At the ML-r²SCAN level, Pt5In4Sn (space group P4/mmm) shows an enthalpy of formation of -0.5 eV per atom.

According to ML-r2SCAN+rVV10, Ba2InTeSe5 (space group Cmc21) has an enthalpy of formation of -1.3 eV per atom.